| Formula | Space group | Functional | Optical birefringence |
|---|---|---|---|
| Pb(SeO4)2 | C2/m | ML-r²SCAN and r²SCAN+rVV10 | 0.283 |